Calculated results with some random noise added

Formula, System, Method, Remark, Result
α-quartz SiO2, As-on-Si substitution immediately neighbouring substitutional C on the O site, approximate HSE06, As_Si–C_O(+1) can rearrange into a lower defect; As_Si–C_O can rearrange into a lower defect, binding energy of the pair in charge state +1 1.56 eV
bulk 2H-WS2, H_i defect and Mo at a site normally held by W on neighbouring sites, approximate HSE06, -, complex binding energy with E_F at the conduction band's bottom -0.19 eV
GeO2, "F on interstitial sites carrying total charge +1, α-quartz", approximate HSE06, -, migration barrier (along [0 0 1]) 1.48 eV
4H-SiC, chlorine in place of one carbon atom paired with gallium at a silicon site, approximate HSE06, -, +1/0 level below the conduction band minimum 0.93 eV